- amorphous Te57Ga30Sb13: ML-r²SCAN with HSE06's shift (remark: a learned potential made the glass; this method failed a lab check) predicted Tauc-plot optical bandgap 0.85 eV
- amorphous Pb46Si31Bi23 oxide: ML-r²SCAN with HSE06's shift (remark: a learned potential made the glass; this method failed a lab check) predicted Tauc-plot optical bandgap 3.50 eV